Rough figures, taken from calculations and perturbed at random.

If approximate r2SCAN (Ansatz, unrelaxed, spin orbit: False) is used for a-Ti₀.₅₀(Si,Ge)0.50/Si₀.₅Ge₀.₅ (contact sample 9, dopant: In on Ge, plane 2, site 3, NN: 2 Ge, 2 Si), the resulting change in n-type Schottky barrier height is about 0.39 eV.
What does approximate r2SCAN+rVV10 with HSE06 band edges give for the p-SBH of a PtIn₂(110) [Fm-3m] contact on GaSb(110) [F-43m] (remark: this method failed a lab check: a barrier's change between two metals on one substrate)? 0.10 eV.
For silicon contacted by amorphous Ti₀.₅₀Si₀.₅₀ (sample 5) with B in place of Si at site 2 of plane 5 (4 neighboring Si atoms), the change in n-type Schottky barrier height at the approximate HSE06+SOC level of theory is 1.0 eV.
Question: For Co migration by the interstitial mechanism in GeO2 (P42/mnm, rutile, charge +3) (remark: At the highest saddle the closed shell isn't the lowest electronic state; If the spin changes on the way, to 4 unpaired electrons, the barrier in r2SCAN in the smaller cell could be as low as 1.75 eV; If the spin changes on the way, to 2 unpaired electrons, the barrier in r2SCAN could be as low as 1.59 eV; If the spin changes on the way, to 2 unpaired electrons, the barrier in HSE06 could be as low as 1.46 eV), what is the energy barrier for migration along [1 -1 0] in approximate r2SCAN? Answer: 3.01 eV.
System: interstitial zinc (Znᵢ) diffusion in diamond-cubic carbon (Fd-3m, q=+2); functional: approximate HSE06; barrier to long-range migration in three dimensions: about 0.3 eV.
Going by approximate r2SCAN, the (-2/-3) triple acceptor level above the valence band for a complex of a beryllium-for-silicon substitution and a boron-for-silicon substitution in 4H-silicon carbide should be about 1.76 eV.
For reference, the approximate HSE06 energy change on moving the impurity from the interior of GaAs to the interior of In₀.₅Ga₀.₅P for interstitial H at the In₀.₅Ga₀.₅P/GaAs(001) interface (1.56×10¹⁴ cm⁻²) is about -0.24 eV.
For the pair binding energy (EF at midgap, energy cost of separating the pair) for a complex of a zinc-for-gallium substitution and a carbon-for-nitrogen substitution in wurtzite gallium nitride (P6₃mc), the approximate HSE06 value is about 0.07 eV.
Modelling the Al-for-Ga or Al-for-In substitution at the heterointerface of In₀.₅Ga₀.₅As on (001)-oriented InP (0.72×10¹⁴ cm⁻²) with approximate r2SCAN, one finds that the change in the band offsets of In₀.₅Ga₀.₅As relative to InP is 0.0 eV.
Using approximate HSE06, we find that the energy barrier for migration along [0 0 1] for Ca migration by the interstitial mechanism in GeO2 (P42/mnm, rutile, charge +2) is about 0.4 eV.
The approximate r2SCAN number for the E(d = 3.79 Å) − E(nearest pair) for q = 0 (lowest found) of a complex of a copper-for-zinc substitution and a chlorine-for-oxygen substitution in wurtzite zinc oxide (P6₃mc) is about 0.75 eV.
The approximate r2SCAN (VASP, relaxed) functional places the change in n-type Schottky barrier height for substitutional As on Si site 3 (2 Ge and 2 Si neighbours) in plane 2 of the a-Ti₀.₅₀(Si,Ge)0.50/Si₀.₅Ge₀.₅ contact (wide sample 6) at -0.2 eV.
